Machine-learning estimates, not calculations

Within ML-HSE06, the Cu_i-N_i complex in diamond cubic silicon in No. 227 (remark: shallow levels aren't counted) is found to have a transition level above valence band (+2/+1) of 0.01 eV.

I on O's site next to Sc on Ti's site in tetragonal SrTiO3 in I4/mcm was studied in ML-predicted HSE06 (remark: shallow levels aren't counted), where its transition level above valence band (+3/+2) equals 0.57 eV.

The Nb_Al-Sc_Al complex in 2H-aluminum nitride was studied in ML-estimated HSE06 (remark: shallow levels aren't counted), where its transition level above valence band (+1/0) equals 3.76 eV.

The La_In-P_In complex in bixbyite indium oxide was studied in ML-estimated HSE06 (remark: shallow levels aren't counted), where its transition level above valence band (+2/0) equals 2.53 eV.

Within estimated HSE06, Na on Hf's site next to interstitial F in monoclinic HfO2 in P21/c (remark: shallow levels aren't counted) is found to have a transition level above valence band (-2/-4) of 2.45 eV.

Within ML-estimated HSE06, Ta on La's site next to interstitial Cr in hexagonal La2O3 in P-3m1 (remark: shallow levels aren't counted) is found to have a transition level above valence band (+2/+1) of 4.19 eV.

Within surrogate HSE06, the Ge_Ga-Mn_Ga complex in wurtzite gallium nitride (remark: shallow levels aren't counted) is found to have a transition level above valence band (+2/+1) of 0.41 eV.

The Cl_As-Cr_i complex in cubic aluminum arsenide was studied in estimated HSE06 (remark: shallow levels aren't counted), where its transition level above valence band (+1/0) equals 1.35 eV.